Machine-learning estimates, not calculations

ordered Hf0.5Zr0.5O2 (Pc, #7), (In_Zr–P_O) defect complex, an ordered alloy; ML-predicted HSE06 hybrid DFT; association energy (In_Zr⁻¹ + P_O⁺³ ⇌ (In_Zr-P_O)⁺², > 0 is attractive): 1.15 eV
GaInO4Zn (P2/m, #10), (Nb_In–Si_Zn) defect complex, an ordered alloy; ML-estimated HSE06 hybrid DFT; association energy (neutral pair from neutral constituents, > 0 is attractive): -0.93 eV